# Predictions of a model fitted to DFT for possibly hypothetical materials

Ba6Cr3GaSbWO21 (space group P4_2nm) was studied in ML-HSE06, where its below-bandgap Fresnel reflectance equals 0.115. Within ML-r2SCAN, LaCuZnP2 (space group P3m1) is found to have a below-bandgap Fresnel reflectance of 0.363. ScNa3S3 (space group R-3) was studied in ML-r2SCAN, where its below-bandgap Fresnel reflectance equals 0.117. Within ML-r²SCAN and HSE06, FrPS3 (space group Cc) is found to have a below-bandgap Fresnel reflectance of 0.103. Co2Si3Se3 (space group R-3) was studied in ML-HSE06, where its below-bandgap Fresnel reflectance equals 0.326. Te6S3O20 (space group Pmn2_1) was studied in ML-r2SCAN, where its below-bandgap Fresnel reflectance equals 0.104. LaPbO2 (space group P2_1/c) was studied in ML-r2SCAN, where its below-bandgap Fresnel reflectance equals 0.226. Within ML-HSE06, Zn2SiTe2Se2 (space group P21/m) is found to have a below-bandgap Fresnel reflectance of 0.199. Within ML-HSE06, Ba7Hf2Ta4O21 (space group R-3m) is found to have a below-bandgap Fresnel reflectance of 0.115. GaPtSbO6 (space group P4_2nm) was studied in ML-r²SCAN and HSE06, where its below-bandgap Fresnel reflectance equals 0.146. Within ML-r2SCAN, Na2BeF4 (sodium tetrafluoroberyllate) (space group Ama2) is found to have a below-bandgap Fresnel reflectance of 0.0243. CaCuF5 (space group C2/c) was studied in ML-r²SCAN and HSE06, where its below-bandgap Fresnel reflectance equals 0.0515.